Values estimated by a neural network for real and hypothetical materials (not simulated directly).

We ran ML-r²SCAN shifted to the HSE06 gap on Tl4SnSe4 (Pnma, no. 62) and found that its V_d is 5.47.
When 6H-Ba3CoIr2O9 is calculated with ML-r²SCAN, the electrical resistivity times electron MFP is 106 ×10⁻¹⁶ Ω m².
When BaSrCrAmO6 (C2/c, no. 15) (for T = 300 K) is calculated with ML-r²SCAN+U, the heat-capacity-weighted anharmonic linewidth (% of frequency) is 3.35.
When ZrPo (P6_3/m, no. 176) is calculated with ML-r²SCAN, the ρλ product along the least favorable axis is 81 ×10⁻¹⁶ Ω m².
When Zn2ScSnAs4 (I-42m, no. 121) is calculated with ML-r²SCAN, the mean sound speed is 1.99 km/s.
When vanadium sesquisulfide (P6_322, no. 182) is calculated with ML-r²SCAN+rVV10 (remark: probably metallic, and in good metals electrons carry most of the heat), the κ_min is 1.23 W m-1 K-1.
We ran ML-r²SCAN+U+rVV10 on NaCo2CuBr2Cl6 (Cc, no. 9) and found that its E(VB) − E(VB−1) in the spin channel of the valence-band maximum is 0.010 eV.
We ran ML-r²SCAN+rVV10 on K15GeTe3AuSe7 (Cmmm) and found that its net magnetic moment μ is 0.000 μB per atom.
When ZnIr3Si7 (R-3c, no. 167) is calculated with ML-r²SCAN, the lowest plasmon frequency is 21.0 eV.
We ran ML-r²SCAN shifted to the HSE06 gap on Cs4SrZn2S5O8 (C2/c, no. 15) and found that its direct absorption edge (α = 10 μm⁻¹) is 5.17 eV.
When Sc6P3TeS2 (C2/m, no. 12) is calculated with ML-r²SCAN, the hyperbolic window width is 0.007 eV.
When BaRu4Ge4 (I4/m, no. 87) is calculated with ML-r²SCAN, the ε_2 at 2 eV excluding the intraband (Drude) term is 18.2.